Neural-network predictions (not first-principles results)

formula & space group & system & method & remark & result \\
\hline
YPd$_9$Ga$_2$ (001) surface & P4/mmm & - & ML-r²SCAN & - & specific surface energy 1.48 J/m2 \\
Fd-3m ZnCr2O4(100) on C2/c Y2SiO5(11-1), fit 2 & - & - & ML-r2SCAN+rVV10 & this method failed a lab check & work of separation (WoS) 2.16 J/m2 \\
Sc$_3$Ru$_2$Al & P4/mmm & - & ML-r²SCAN & - & unscreened plasma frequency 4.94 eV \\
amorphous silicon lanthanum aluminum oxide (Si$_{0.69}$La$_{0.26}$Al$_{0.05}$O$_{1.845}$) & - & - & ML-r2SCAN+rVV10 & a learned potential made the glass & density 3.54 g cm⁻³ \\
K$_3$AuO (110) covered by rhombohedral CuAlO$_2$ (01$\bar{1}$2) & - & - & ML-r2SCAN+rVV10 with HSE06 band edges & - & VBO (film − the substrate) -1.68 eV \\
Ta2NbTl6Ag3S12 & C2 & - & ML-HSE06 with spin-orbit coupling & - & predicted band gap E$_g$ 2.52 eV \\
lanthanum yttriate (LaYO$_3$) & Pnma & - & ML-r²SCAN & - & predicted band gap E$_g$ 5.09 eV \\
HfVW$_4$O$_{14}$ & P$\bar{1}$ & - & ML-r2SCAN+U & - & electron effective mass 1.56 m₀ \\
AuGa$_7$Al$_{24}$N$_{32}$ & Cm & - & ML-HSE06 & - & predicted band gap E$_g$ 1.58 eV \\
TlAl9(OH)10F20 & P-1 & (02-3) surface & ML-r²SCAN & - & ionization energy 8.17 eV \\
Th$_{15}$Te$_4$Pt$_5$Cl$_{12}$ & R3m & - & ML-r²SCAN & - & shear modulus of elasticity 16.7 GPa \\
BaDy2O4 & Pnma & - & ML-r²SCAN & - & shear modulus of elasticity 66 GPa \\
AgMg$_2$InSe$_4$ & I$\bar{4}$2m & - & ML-HSE06 & - & predicted band gap E$_g$ 2.21 eV \\
CsIr$_5$S$_8$ & C2/m & - & ML-r2SCAN+rVV10 & - & κ$_L$ (avg., isotopically pure, 300 K, r2SCAN-BTE) 6.7 W/m·K \\
scandium(II) hydride (ScH$_2$) & I4/mmm & - & ML-PBEsol + spin-orbit coupling & - & room-temperature resistivity 13.6 μΩ-cm \\
Cs$_6$BeCdBr$_8$Cl$_2$ & Fm$\bar{3}$m & - & ML-HSE06 & - & predicted band gap E$_g$ 4.49 eV \\
PbWO$_4$ (101) (scheelite type)/Pt$_3$Sn (111) interface & - & - & ML-r2SCAN+rVV10 with HSE06 band edges & - & n-SBH 2.40 eV \\
rock-salt NbN (100)/Ti$_2$GaC (0001) interface & - & - & ML-r2SCAN+rVV10 & this method failed a lab check & work of separation (WoS) 3.69 J/m2 \\
spinel Lu$_2$CdSe$_4$ & - & - & ML-r²SCAN & - & total (electronic + ionic) dielectric constant 13.7 \\
In0.4375Ga0.5625As0.75P0.25/AlAs0.5625Sb0.4375 on InP(001) & - & - & ML-HSE06 + spin-orbit coupling & this method failed a lab check & VBO (first layer − the second layer) 0.05 eV \\
Mn$_4$WO$_5$ & R$\bar{3}$m & - & ML-r2SCAN+U & - & shear modulus of elasticity 60 GPa \\
1L InSe in contact with In (101) & - & - & ML-r2SCAN+rVV10 with HSE06 band edges & this method failed a lab check & n-SBH 0.11 eV \\
NbSc4N4 & C2/m & neutral N vacancy, N-rich & ML-r²SCAN & - & defect formation enthalpy ΔH$_f$ 4.28 eV \\
KLiMgO$_2$ & Cccm & - & ML-r2SCAN+U & without LO-TO splitting & maximum zone-center phonon frequency (no LO-TO splitting) 662 cm^-1 \\
Ti$_2$Pt$_2$SnSi & Pm & N$_\text{Si}$, in the growth regime where the defect forms most readily & ML-r2SCAN with HSE06 band edges & further charges may be stable & E$_{form}$ (E$_F$ at midgap) 5.51 eV \\
orthorhombic potassium calcium trifluoride & Pnma & Y$_\text{Ca}$, in the growth regime where the defect forms most readily & ML-r2SCAN with HSE06 band edges & further charges may be stable & E$_{form}$ (E$_F$ at midgap) -2.44 eV \\
Li$_2$HfN$_2$ & P$\bar{3}$m1 & Si$_\text{N}$ & ML-r2SCAN with HSE06 band edges & further charges may be stable & (0/-1) CTL above the VBM 1.76 eV \\
Tl$_2$S$_2$ & P$\bar{6}$2m & - & ML-HSE06 & - & electronic contribution to the dielectric constant 7.92 \\
In0.1875Ga0.8125As0.5625P0.4375/MgS on ZnTe(001) & - & - & ML-HSE06 + spin-orbit coupling & this method failed a lab check & CBO (second layer − the first layer) 0.99 eV \\
Ti$_{10}$CrIr$_3$N$_5$ & R3m & - & ML-r²SCAN & - & predicted band gap E$_g$ 0.00 eV \\
Si$_3$As$_4$ (10$\bar{1}$0) [P31c] covered by ScAlN$_2$ (110) [wurtzite (10-10)] & - & - & ML-r2SCAN+rVV10 with HSE06 band edges & - & VBO (film − the substrate) -2.20 eV \\
CoSi (111)/MgF$_2$ (110) interface, fit 4 & - & - & ML-r2SCAN+rVV10 & this method failed a lab check & work of separation (WoS) 0.62 J/m2 \\